Learned estimates of DFT results for real and hypothetical materials

Q: What does ML-r2SCAN+U shifted to the HSE06 gap give for trigonal manganese chromium rhenium fluoride Mn3CrReF13 [P3m1, no. 156]?
A: The refractive index at long wavelengths is 1.591.

Q: What does ML-r2SCAN give for tetragonal intermetallic Sr2PtPd3Ga4 [P-4m2, no. 115]?
A: The rms Fermi velocity is 5.99 ×10⁵ m/s.